Properties predicted by machine learning for real and hypothetical materials (not first-principles results):

Compound & Space group & Theory & Result \\
\hline
Zn$_{0.5625}$Cd$_{0.4375}$Se$_{0.375}$Te$_{0.625}$/MgSe$_{0.8125}$Te$_{0.1875}$ heterojunction, strained to GaSb (001) & - & ML-HSE06+SOC & predicted band gap E$_g$ of Zn$_{0.5625}$Cd$_{0.4375}$Se$_{0.375}$Te$_{0.625}$ 1.46 eV \\
LaRhH$_6$ & R-3m & ML-r2SCAN meta-GGA & m$_h$* along c 0.65 m_e \\